{"formula": "BaPd4Ga8", "sg": "I4/mmm", "xc": "ML-r2SCAN meta-GGA", "unscreened plasma frequency [eV]": 4.5}